Surrogate-model predictions

Vacancy-mediated La diffusion on the Cd sublattice in zinc blende CdTe (F-43m) (q=-1) was studied in surrogate r2SCAN, where its migration barrier equals 1.41 eV.
Within ML-predicted r2SCAN, Zn migration by the vacancy mechanism in GaN (P63mc) (wurtzite, on Ga's site, paired with a vacancy of Ga, charge -3) is found to have a migration barrier of 2.13 eV.
Within ML-r2SCAN, Co_i diffusion in 4H-SiC (P6_3mc) (q=0) is found to have a migration barrier of 1.55 eV.
Within estimated HSE06, Ni_i diffusion in bulk 2H-WSe2 (P6_3/mmc) (q=+2) is found to have a migration barrier of 1.1 eV.
Within ML-predicted r2SCAN, Re_i diffusion in diamond-cubic Ge (Fd-3m) (q=+3) is found to have a migration barrier of 1.14 eV.
Within ML-estimated r2SCAN, Co_i diffusion in zircon-type HfSiO4 (I4_1/amd) (q=+3) is found to have a migration barrier of 1.1 eV.
Vacancy-mediated P diffusion on the Zn sublattice in wurtzite ZnO (P6_3mc) (q=+1) was studied in estimated r2SCAN, where its migration barrier equals 2.6 eV.
Within ML-r2SCAN, vacancy-mediated O diffusion on the Nb sublattice in bcc Nb (Im-3m) is found to have a migration barrier of 1.02 eV.
Within ML-estimated r2SCAN, Mn_i diffusion in θ-Al2O3 (C2/m) (q=+3) is found to have a migration barrier of 0.92 eV.
Co_i diffusion in orthorhombic YF3 (Pnma) (q=0) was studied in estimated r2SCAN, where its migration barrier equals 0.67 eV.
Cd migration by the vacancy mechanism in SnO2 (P42/mnm) (rutile, on Sn's site, paired with a vacancy of Sn, charge -6) was studied in surrogate r2SCAN, where its migration barrier equals 2.1 eV.
Within estimated r2SCAN, Se_i diffusion in bixbyite Y2O3 (Ia-3) (q=+2) is found to have a migration barrier of 1.47 eV.
Ru migration by the interstitial mechanism in GaSb (F-43m) (zinc-blende, charge +4) was studied in ML-estimated r2SCAN, where its migration barrier equals 1.48 eV.
In migration by the interstitial mechanism in WS2 (P63/mmc) (bulk 2H, charge +1) was studied in estimated r2SCAN, where its migration barrier equals 1.4 eV.
Nb_i diffusion in fluorite-type CaF2 (Fm-3m) (q=+1) was studied in ML-estimated r2SCAN, where its migration barrier equals 1.92 eV.
Within surrogate r2SCAN, vanadium migration by the vacancy mechanism in Co (P63/mmc) (hcp, on Co's site, paired with a vacancy of Co) is found to have a migration barrier of 0.81 eV.
As migration by the interstitial mechanism in ZnTe (F-43m) (zinc-blende, charge -1) was studied in estimated r2SCAN, where its migration barrier equals 0.58 eV.
Se migration by the interstitial mechanism in HfO2 (Pca21) (polar orthorhombic, charge +2) was studied in ML-predicted r2SCAN, where its migration barrier equals 1.37 eV.
Within ML-predicted HSE06, Cr_i diffusion in zinc blende ZnSe (F-43m) (q=+1) is found to have a migration barrier of 0.57 eV.
Within estimated HSE06, C_i diffusion in zircon-type ZrSiO4 (I4_1/amd) (q=-2) is found to have a migration barrier of 1.39 eV.
Within ML-estimated r2SCAN, interstitial vanadium diffusion in α-quartz GeO2 (P3_121) (q=+3) is found to have a migration barrier of 0.89 eV.
Ta_i diffusion in hexagonal La2O3 (P-3m1) (q=+3) was studied in ML-HSE06, where its migration barrier equals 1.78 eV.
Within ML-predicted r2SCAN, vacancy-mediated Co diffusion on the Si sublattice in C54 TiSi2 (Fddd) is found to have a migration barrier of 1.24 eV.
Within estimated r2SCAN, O_i diffusion in fcc Al (Fm-3m) is found to have a migration barrier of 0.93 eV.